Estimated by a model fitted to DFT

4H-SiC, single O atom replacing C next to the F_C substitutional defect by ML-estimated HSE06 (remark: shallow levels aren't counted) => +5/+3 level below the conduction band minimum 2.97 eV